AgZnBSe3 [#24]
functional: ML-r2SCAN+rVV10
mean electron mass: 0.193 electron masses

lanthanum sulphate [#14]
functional: ML-r²SCAN
mean electron mass: 43 electron masses

Hf2TeO6 [#35]
functional: ML-r2SCAN+rVV10
mean electron mass: 1.09 electron masses

C10H12MnI6O2Se2 [Cc]
functional: ML-r2SCAN+rVV10
mean electron mass: 4.8 electron masses

Sr7Ni7O20 [#10]
functional: ML-r2SCAN+U
mean electron mass: 7.1 electron masses

LuVO2(SeO4) [#14]
functional: ML-r²SCAN
mean electron mass: 7.9 electron masses

NbO2F [Cmcm]
functional: ML-r²SCAN
mean electron mass: 0.58 electron masses

NbPtAl [F-43m]
functional: ML-r²SCAN
mean electron mass: 0.217 electron masses

Sr2AgTaO6 [#82]
functional: ML-r²SCAN
mean electron mass: 2.09 electron masses

ZnBe4O5 [#4]
functional: ML-r²SCAN
mean electron mass: 0.52 electron masses

C4H6MnO6 [#19]
functional: ML-r2SCAN+U+rVV10
mean electron mass: 12.7 electron masses

In4GaAs5 [Imm2]
functional: ML-r2SCAN+rVV10
mean electron mass: 0.050 electron masses

manganese(II) selenate [#82]
functional: ML-r²SCAN
mean electron mass: 0.67 electron masses

BeB2Te4 [#9]
functional: ML-r²SCAN
mean electron mass: 0.47 electron masses

LiIn3I4O15 [#2]
functional: ML-r2SCAN+rVV10
mean electron mass: 1.35 electron masses

Na2AlP2S7 [#12]
functional: ML-r2SCAN+rVV10
mean electron mass: 1.25 electron masses

LaGa2ScO2Se2 [P-1]
functional: ML-r²SCAN
mean electron mass: 0.67 electron masses

Sr2MoO5 [#1]
functional: ML-r²SCAN
mean electron mass: 9.4 electron masses

Na2BiSbO6 [#14]
functional: ML-r²SCAN
mean electron mass: 0.40 electron masses

Cs2BaCeSe4 [#10]
functional: ML-r2SCAN+rVV10
mean electron mass: 27.4 electron masses

Ti3W(PO4)6 [#146]
functional: ML-r2SCAN+U
mean electron mass: 15.1 electron masses

Zr3O(TlO4)3 [#11]
functional: ML-r2SCAN+U
mean electron mass: 4.0 electron masses

Rb3Na3CaI8 [R-3m]
functional: ML-r2SCAN+rVV10
mean electron mass: 0.39 electron masses

AgU2O4F5 [#2]
functional: ML-r²SCAN
mean electron mass: 34 electron masses

Rb2LiTiAs2 [#5]
functional: ML-r2SCAN+rVV10
mean electron mass: 1.52 electron masses

KCdBr2Cl [#11]
functional: ML-r2SCAN+rVV10
mean electron mass: 0.44 electron masses

Na3SeS3I [#160]
functional: ML-r2SCAN+rVV10
mean electron mass: 0.61 electron masses

RbLiHf2Ni2F14 [Pc]
functional: ML-r²SCAN
mean electron mass: 40 electron masses

Ca3Cr2Si3S12 [#230]
functional: ML-r2SCAN+U
mean electron mass: 3.2 electron masses

Y3CBr5 [#2]
functional: ML-r2SCAN+rVV10
mean electron mass: 1.50 electron masses

Tm2GeTe4 [#7]
functional: ML-r2SCAN+rVV10
mean electron mass: 0.43 electron masses

CsOsC3O3I3 [#15]
functional: ML-r²SCAN
mean electron mass: 4.3 electron masses